Estimates for ideal, clean interfaces

| Formula | Functional | Remark | W_sep [J/m2] |
|---|---|---|---|
| film of Na2O(111) on RbLuS2(0001) | estimated r2SCAN+rVV10 | - | 0.53 |
| Pm-3m CuAu3(100) on Pbca PdSe2(001) | estimated r2SCAN+rVV10 | this method failed a lab check: work of separation | 1.5 |
| P63mc BeO(10-10) on Pnma Sr2Sn(101) | estimated r2SCAN+rVV10 | - | 1.02 |
| film of YGa2(10-11) on SrCN2(01-12) | estimated r2SCAN+rVV10 | this method failed a lab check: work of separation | 0.83 |
| film of Ca2PI(0001) on ZrS2(0001) | estimated r2SCAN+rVV10 | - | 0.14 |
| Ca(111)/RuB2(110) stack | estimated r2SCAN+rVV10 | this method has passed no lab check, and failed one on pairs that react | 2.62 |
| CuAu(101)/ZnTiO3(0001) stack | estimated r2SCAN+rVV10 | this method failed a lab check: a work of adhesion's change between two substrates | 1.02 |
| film of ZrSe3(001) on CaHI(001) | estimated r2SCAN+rVV10 | - | 0.21 |
| film of Cu3NbS4(110) on HfSe3(001) | estimated r2SCAN+rVV10 | - | 0.53 |
| film of B13C2(01-12) on Ca2GeO4(010) | estimated r2SCAN+rVV10 | this method failed a lab check: work of separation | 1.92 |
| film of TaO2(101) on Sb2AsS2(20-1) | estimated r2SCAN+rVV10 | this method failed a lab check: work of separation | 0.69 |
| film of BeTe(100) on SrTiO3(110) | estimated r2SCAN+rVV10 | - | 1.43 |
| Fm-3m TbAs(100) on Fddd SrN6(011) | estimated r2SCAN+rVV10 | this method failed a lab check: work of separation | 0.5 |
| Pm-3m HoRh(110) on I41md NbP(001) | estimated r2SCAN+rVV10 | - | 3.51 |
| AgMg(110)/rock salt-type TaN(001) stack | estimated r2SCAN+rVV10 | this method has passed no lab check, and failed one on pairs that react | 1.56 |
| film of TaN(11-20) (P-62m) on Co2MnGe(100) | estimated r2SCAN+rVV10 | - | 3.16 |
| film of MgCu2(111) on YZn(111) | estimated r2SCAN+rVV10 | - | 3.32 |
| Fm-3m Co2MnSn(100) on P4/mmm MnIr(110) | estimated r2SCAN+rVV10 | - | 4.3 |
| film of CoPt(101) on Os(10-10) | estimated r2SCAN+rVV10 | - | 4.41 |
| film of Ho(10-10) on NdCd(111) | estimated r2SCAN+rVV10 | - | 2.31 |
| Cmcm ZrSi(010) on Fm-3m Fe3Al(100) | estimated r2SCAN+rVV10 | - | 3.59 |
| film of HoTe(100) on ZnIn2Te4(100) | estimated r2SCAN+rVV10 | this method failed a lab check: work of separation | 0.67 |
| film of Zr(0001) on Bi2O2Se(101) | estimated r2SCAN+rVV10 | this method failed a lab check: work of separation | 4.53 |
| Pm-3m TiRu(100) on I4/mcm W5Si3(100) | estimated r2SCAN+rVV10 | - | 3.7 |